formula	functional	φ$_{Bn}$ [eV]
Ag(001) coating on CuAlO$_2$(01−12)	ML-r2SCAN+rVV10 with HSE06 band edges	1.4
Sb(0001) coating on YAlO$_3$(100)	ML-r2SCAN+rVV10 with HSE06 band edges	3.8
Fe(110) coating on layered boron nitride-structured BN(0001)	ML-r2SCAN+rVV10 with HSE06 band edges	2.7
Nb(110) coating on Si-terminated La$_2$SiO$_5$(010)	ML-r2SCAN+rVV10 with HSE06 band edges	1.6
Na(110) coating on corundum-structured Al$_2$O$_3$(01−12)	ML-r2SCAN+rVV10 with HSE06 band edges	2.9
CuAu(101) coating on BeO(11−20)	ML-r2SCAN+rVV10 with HSE06 band edges	5.5
Pd(111) coating on YTaO$_4$(−111)	ML-r2SCAN+rVV10 with HSE06 band edges	2.5
Cu(001) coating on BaWO$_4$(101)	ML-r2SCAN+rVV10 with HSE06 band edges	2.4
Ni(111) coating on LaScO$_3$(001)	ML-r2SCAN+rVV10 with HSE06 band edges	2.5
CuPd(110) on SiC(10−10) (4H structure)	ML-r2SCAN+rVV10 with HSE06 band edges	1.9
CuZn(110) coating on LaInO$_3$(001)	ML-r2SCAN+rVV10 with HSE06 band edges	1.6
Cd(0001) coating on SrMoO$_4$(001)	ML-r2SCAN+rVV10 with HSE06 band edges	0.8
Fe(110) coating on LaOBr(001)	ML-r2SCAN+rVV10 with HSE06 band edges	1.3
Nb(110) coating on corundum-structured In$_2$O$_3$(0001)	ML-r2SCAN+rVV10 with HSE06 band edges	-0.7
Au(001) coating on Y$_2$O$_3$(110)	ML-r2SCAN+rVV10 with HSE06 band edges	3.2
Ag(001) on Li-ended LiAlO2(101) (γ-LiAlO2 structure)	ML-r2SCAN+rVV10 with HSE06 band edges	2.9